Estimated by a model fitted to DFT

ML-r²SCAN+rVV10 run on Pm-3m LaAlO3(100) with a Fm-3m Rh(100) overlayer (remark: this method failed a lab check: work of separation) finished: work of separation = 2.17 J/m²
ML-r²SCAN+rVV10 run on Pm-3n V3Si(100) with a P-3m1 Co2AlSi2(11-20) overlayer finished: work of separation = 4.23 J/m²
ML-r²SCAN+rVV10 run on Al(111) on In2O3(01−12) (corundum structure) (remark: this method failed a lab check: a work of adhesion's change between two substrates) finished: work of separation = 2.09 J/m²
ML-r²SCAN+rVV10 run on Pbcn FeAl3Si2(001) with a Fm-3m Ir(110) overlayer finished: work of separation = 5.67 J/m²
ML-r²SCAN+rVV10 run on P-3m1 Mg3Sb2(0001) with a P-3m1 PdTe2(0001) overlayer (remark: this method failed a lab check: work of separation) finished: work of separation = 0.69 J/m²
ML-r²SCAN+rVV10 run on Ia-3 Sc2O3(110) with a Pnma NiSi(001) overlayer (remark: this method failed a lab check: work of separation) finished: work of separation = 2.14 J/m²
ML-r²SCAN+rVV10 run on Fddd TiGe2(010) with a Pm-3m HoTl(111) overlayer finished: work of separation = 2.61 J/m²
ML-r²SCAN+rVV10 run on R-3m RbTmS2(10-14) with a Fm-3m Cu(110) overlayer (remark: this method failed a lab check: work of separation) finished: work of separation = 1.19 J/m²
ML-r²SCAN+rVV10 run on Pm-3m LaZn(100) with a Fm-3m PaAs(100) overlayer finished: work of separation = 1.85 J/m²
ML-r²SCAN+rVV10 run on P-3m1 BaMg2P2(0001) with a P4_2/nmc ZrO2(100) overlayer finished: work of separation = 1.75 J/m²
ML-r²SCAN+rVV10 run on Fm-3m MgO(100) on I41/amd HfSiO4(110) finished: work of separation = 0.89 J/m²
ML-r²SCAN+rVV10 run on TiAl(101)–B-terminated TaB2(0001) interface (remark: this method has passed no lab check, and failed one on pairs that react) finished: work of separation = 4.16 J/m²
ML-r²SCAN+rVV10 run on I4/mmm TiH2(112) on P-3m1 SnS2(0001) (remark: this method failed a lab check: work of separation) finished: work of separation = 1.34 J/m²
ML-r²SCAN+rVV10 run on Im-3m Nb(110) with a Pm-3m HoTl(110) overlayer finished: work of separation = 2.97 J/m²
ML-r²SCAN+rVV10 run on P42/mmc PtS(100) on Fm-3m PbF2(110) finished: work of separation = 0.76 J/m²
ML-r²SCAN+rVV10 run on P-3m1 SrMg2N2(10-11) with a Pnma PtSi(011) overlayer (remark: this method failed a lab check: work of separation) finished: work of separation = 2.11 J/m²
ML-r²SCAN+rVV10 run on C2/m Nb2Se(001) with a P4_132 Ta3Al2C(100) overlayer finished: work of separation = 2.38 J/m²
ML-r²SCAN+rVV10 run on Cu3Au(111)–BeO(10−10) interface (remark: this method failed a lab check: a work of adhesion's change between two substrates) finished: work of separation = 0.64 J/m²
ML-r²SCAN+rVV10 run on Pm-3m TiIr3(110) with a Fd-3m LaRh2(111) overlayer finished: work of separation = 3.72 J/m²
ML-r²SCAN+rVV10 run on P6_3/mmc Ta3AlC2(0001) with a Pnma ZrGe(010) overlayer finished: work of separation = 3.75 J/m²
ML-r²SCAN+rVV10 run on R3c LiNbO3(11-20) with a P6_3/mmc Hf(0001) overlayer (remark: this method failed a lab check: work of separation) finished: work of separation = 3.07 J/m²
ML-r²SCAN+rVV10 run on P-3m1 SrMg2Sb2(10-11) with a P-62m CaAgAs(10-10) overlayer finished: work of separation = 1 J/m²
ML-r²SCAN+rVV10 run on Pm-3m TiRu(111) on Fm-3m TaC(100) finished: work of separation = 3.41 J/m²
ML-r²SCAN+rVV10 run on Fddd Sc2Te3(001) with an Im-3m Cr(110) overlayer (remark: this method failed a lab check: work of separation) finished: work of separation = 1.59 J/m²